| compound | space group | case | method | remark | result |
|---|---|---|---|---|---|
| AlF3(01-12) on Cu2ZnSnS4(100) | - | - | ML-r2SCAN+rVV10 with HSE06 band edges | - | valence-band offset (film minus the substrate) -6.12 eV |
| BaLi2CuH2C2O8 | P-1 | Li and Cu on each other's sites, charge: 0 | ML-DFT-r2SCAN | - | E_f (close antisite pair) 0.96 eV |
| orthorhombic Sc2TePo2 | Fddd | (013)-oriented surface | ML-DFT-r2SCAN | - | ionisation energy 4.82 eV |
| (NH4)4HgBr6 | P4/mnc | (001) surface | ML-r2SCAN+rVV10 | - | ionisation energy 6.50 eV |
| Al4CrIn2CuAu2 | P-4m2 | - | ML-DFT-r2SCAN | - | enthalpy of formation -0.21 eV atom⁻¹ |
| amorphous In73Sc14W10Sn3 oxide | - | - | ML-r2SCAN+rVV10 | a learned potential made the glass | E_form -2.12 eV atom⁻¹ |
| orthorhombic NaCa2AsF10 | Cmcm | - | ML-DFT-r2SCAN | - | enthalpy of formation -3.18 eV atom⁻¹ |
| cubic Rb2GeF6 | Fm-3m | point defect F_i | ML-r2SCAN with HSE06 band edges | further charges may be stable | donor level (+1/0) above Ev 1.16 eV |
| amorphous Zr68Hf32 oxynitride with 22% N | - | - | ML-r2SCAN with HSE06's shift | a learned potential made the glass; this method failed a lab check | predicted Eg (Tauc) 3.62 eV |
| Nb3Sn on a Ga2AsP(110) substrate | - | - | ML-DFT-r2SCAN | - | interface energy 0.54 J/m² |
| AgSn2SeS3 | R-3m | - | ML-DFT-r2SCAN | - | enthalpy of formation -0.40 eV atom⁻¹ |
| triclinic K2ZrScAg3F12 | P-1 | - | ML-DFT-r2SCAN | - | bulk elastic modulus 39.6 GPa |
| junction between Si0.75Ge0.21875Sn0.03125 and Si1−xGex (x = 0.25), pseudomorphic on Si0.1875Ge0.8125(001) | - | - | ML-HSE06 + SOC | this method failed a lab check | conduction-band offset (second layer minus the first layer) -0.05 eV |
| Si-Zr-Al-O-N glass (cation ratio Si:Zr:Al = 60:23:17, N/(N+O) = 0.1) | - | - | ML-r2SCAN with HSE06's shift | a learned potential made the glass; this method failed a lab check | predicted Eg (Tauc) 4.92 eV |
| cubic CAs | F-43m | - | ML-DFT-HSE06 | - | ion-clamped dielectric constant 7.49 |
| orthorhombic W2SiO6 | Fddd | (100)-oriented surface | an ML model of the study of adsorption in HSE06 (starting from r2SCAN+rVV10's structures) | - | adsorption energy E_ads of CO calculated with the HSE06 hybrid functional -1.21 eV |
| monoclinic Zn3Be3Se4S2 | Cm | at T = 300 K | ML-DFT-r2SCAN | - | lattice thermal conductivity κ_pure of isotopically pure material 16.9 W m⁻¹ K⁻¹ |
| Pd6Zn5 | I4/mmm | (112) surface | ML-RPBE | - | E_ads(N) from RPBE 1.48 eV |
| Nd3AlSe6 | Cmc21 | - | ML-HSEsol | - | static relative permittivity 12.6 |
| Si0.5C0.074N0.426:H glass (6 at.% H, 2.392 g/cm3) | - | - | ML-DFT-r2SCAN | a learned potential made the glass | low-frequency dielectric constant 8.6 |
| tetragonal TaCu | P4/mmm | - | ML-r2SCAN, quasi-harmonic to first order | - | r²SCAN orientation-averaged coefficient of linear thermal expansion at 300 K 8.8 ppm/K |
| orthorhombic Ta3N2 | Immm | point defect V_N^0, N-rich growth conditions | ML-DFT-r2SCAN | - | formation enthalpy 2.47 eV |
| orthorhombic RbSnBi | Pnma | - | ML-DFT-r2SCAN | - | static relative permittivity 12.5 |
| junction between In0.6875Ga0.3125As0.5P0.5 and HgxMg1−xS (x = 0.625), pseudomorphic on GaSb(110) | - | - | ML-HSE06 + SOC | this method failed a lab check | valence-band offset (first layer minus the second layer) 0.83 eV |